# Neural-network predictions for possibly hypothetical materials

monoclinic Y₂Ba₂O₅ (space group C2/m, no. 12), manganese-on-yttrium substitution | ML-r²SCAN with HSE06 band edges (remark: further charges may be stable) | acceptor ionization energy (0/−): 2.46 eV
K2Pt(HfO3)2 (space group C2/m) | ML-r²SCAN | me*: 1.84 m0
Y2CdTiO6 (space group P21/c) | ML-HSE06 | ε(0): 31.9
Zn(0001) in contact with GaPO₄(01−12) | ML-r²SCAN+rVV10 with HSE06 band edges | ΦBn: 2.13 eV
Ge₀.₆₂₅Si₀.₃₇₅/Ge₀.₅₃₁₂₅Si₀.₄₆₈₇₅ heterostructure, (001) orientation, at the in-plane lattice constant of Si₀.₄₀₆₂₅Ge₀.₅₉₃₇₅ | ML-HSE06 + spin-orbit coupling (remark: this method failed a lab check) | Ec(Si₀.₄₆₈₇₅Ge₀.₅₃₁₂₅) - Ec(Si₀.₃₇₅Ge₀.₆₂₅): -0.09 eV
monolayer GaSe on Pd(100) | ML-r²SCAN+rVV10 | unrelaxed separation energy per unit area: 1.25 J/m²
Ga4Co2O9 (space group I41/amd), O migration by the vacancy mechanism, charge: -2, path: the easiest | ML-HSE06 on a learned potential's paths | Em: 1.19 eV
(001) monoclinic Pd₃Mg₂As₂ surface (space group C2/m, no. 12) | ML-r²SCAN | work function: 4.28 eV
(011) triclinic C₄H₉NOS₂ surface (space group P-1, no. 2) | ML-r²SCAN | VBM depth below vacuum: 5.36 eV
amorphous Al₀.₅₃Ti₀.₂₄Hf₀.₂₃O₁.₇₄ | ML-r²SCAN (remark: a learned potential made the glass) | static k value: 15.0
crystalline W₃ZrC₄–a-HfSiO₄ interface, with 4.5 interfacial O atoms per nm² | ML-r²SCAN (remark: a learned potential made the glass; this method failed a lab check) | effective workfunction Φ_eff: 4.33 eV
orthorhombic ZnBaGeSe₄ (space group Ama2, no. 40) | ML-r²SCAN | ΔEf: -1.12 eV atom⁻¹
(201) tetragonal Mg₂Pd₄BaSi₂ surface (space group P4/mmm, no. 123) | ML-r²SCAN | work function: 3.44 eV
Rh(111) on Ti5Si3(10−10) (Mn5Si3 structure) | ML-r²SCAN+rVV10 (remark: this method failed a lab check) | work of separation: 5.35 J/m²
monoclinic Nd₅NSe₄ (space group Pm, no. 6) | ML-r²SCAN | bulk modulus B0: 79 GPa
(0001) trigonal Ba₂Ge₃O₈ surface (space group P-3, no. 147) | ML-r²SCAN | VBM depth below vacuum: 4.45 eV